Compound, Symmetry, System, Method, Remark, Transition level above valence band (+1/0) [eV]
BaLaAuTeSe₂, "Cmcm, #63", Zr_La defect, ML-DFT-HSE06, further charges may be stable, 1.22
corundum-type In₂S₃, -, Sn_In defect, ML-DFT-HSE06, further charges may be stable, 1.37
CsAg₅Te₃, "P4₂/mnm, #136", Sr_Ag defect, ML-DFT-HSE06, further charges may be stable, 0.49
ZnRh₂Se₄, "Fd3̄m, #227", Cl_Se defect, ML-r²SCAN with HSE06 band edges, further charges may be stable, 1.17
Zn₃O(SO₄)₂, "P2₁/m, #11", N_O defect, ML-DFT-HSE06, further charges may be stable, 0.65
ordered GaAs₀.₅P₀.₅, "P4̄m2, #115", Pᵢ defect, ML-DFT-HSE06, further charges may be stable, 0.73
LaCuOSe, "P4/nmm, #129", Zr_La defect, ML-DFT-HSE06, further charges may be stable, 1.63
BaZr₂F₁₀, "C2/c, #15", Li_Ba defect, ML-DFT-HSE06, further charges may be stable, 0.90
Al₂SiO₅, "Pnma, #62", Ti_Al defect, ML-DFT-HSE06, further charges may be stable, 3.95
Te4O9, R-3, Ba on O's site, ML-r²SCAN+rVV10 with HSE06 band edges, further charges may be stable, 2.32
MgPTe₃, "R3̄, #148", Fe_P defect, ML-r²SCAN with HSE06 band edges, further charges may be stable, 0.29
C7H13N13O5, P-1, O vacancy, ML-r²SCAN with HSE06 band edges, further charges may be stable, 0.44
Sr₄Nb₂O₉, "P6₃/m, #176", W_Nb defect, ML-DFT-HSE06, further charges may be stable, 4.02
MgSiP3, Pnma, P vacancy, ML-r²SCAN with HSE06 band edges, further charges may be stable, 0.79
InGa3O6, P-1, Mg on Ga's site, ML-DFT-HSE06, further charges may be stable, 0.33
NaLiSiB₃, "P6₃mc, #186", Co_B defect, ML-DFT-HSE06, further charges may be stable, 0.55